Surrogate-model predictions

Within ML-predicted HSE06, the Ba_Sn-V_O pair in rutile SnO2 is found to have a binding energy (positive if they attract) (between neutral defects) of 5.34 eV.

Within surrogate HSE06, vanadium in an interstitial position next to a F-for-N substitution in h-boron nitride (P6<sub>3</sub>/mmc, No. 194) is found to have an E<sub>bind</sub> for F<sub>N</sub><sup>0</sup> + vanadium<sub>i</sub><sup>+</sup> -> (F<sub>N</sub>–vanadium<sub>i</sub>)<sup>+</sup> (> 0 is attractive) of 2.18 eV.

Copper on the hafnium site next to iron in place of one hafnium atom in Hf0.5Zr0.5O2 in hafnia's polar orthorhombic form, with Hf and Zr in alternate (001) planes was studied in estimated HSE06, where its charge-conserving binding energy for Cu_Hf(-3) + Fe_Hf(-1) → Cu_Hf–Fe_Hf(-4) equals -0.2 eV.

The 1NN complex of an extra Fe atom between lattice sites with the Sr_Hf substitutional defect in monoclinic HfO2 (P21/c) was studied in surrogate HSE06, where its binding energy evaluated at mid-gap equals 0.88 eV.